- calcium(111)/sodium oxide (110) interface: ML-r2SCAN+rVV10 (remark: this method failed a lab check) work of separation 1.2 J/m²